Estimates, from a fitted model

For each compound: ML-estimated Poisson's ratio; ML-estimated thermal conductivity [W/(cm K)]; ML-estimated highest phonon frequency [cm⁻¹]; ML-estimated temperature of fusion [K]; ML-estimated volume modulus [GPa]
MoTiCSb 0.27 0.20 620 1892 161
Mn(CoB)2 0.28 0.20 700 1658 234
CaSiZn 0.19 0.041 320 1330 60
Ti3.86Ge0.14 0.31 0.15 260 1793 107
AlIr2B2 0.30 0.15 760 1806 254
hexagonal B6NiGa2 (P-62m) 0.24 0.43 930 1459 170
Ni2Cu2Ge3 0.31 0.29 290 999 137
Zr2LaCu 0.35 0.11 190 1199 67
Yb2Te3 0.27 0.012 140 1602 48.1
VTi4C4N 0.19 0.26 750 2930 259
Ti2CsP3O12 0.21 0.028 1200 1398 68
phosphorus pentaiodide 0.27 0.0079 360 381 8.5
Si2Cl2O 0.24 0.028 1000 562 12.5
Ag0.3K0.7Cl 0.32 0.010 180 768 22.5
Hf0.9Zr0.1C0.96 0.17 0.32 580 3912 240
GaPMo5B 0.30 0.17 560 2058 250
ErCu2Al10 0.25 0.35 360 1131 90
Fe5Zr4Na3O17 0.30 0.041 740 1733 150
monoclinic FeCa8P8Cl2 (C2/m) 0.23 0.017 430 1563 53
MoLiV (Im-3m) 0.31 0.25 400 1359 92
RuSn 0.32 0.15 240 1770 143
Fe2Sm2SrO7 0.30 0.037 660 1968 159
Cr3N2 0.26 0.14 630 1992 267
Sr2Al2O5 0.28 0.030 850 1997 125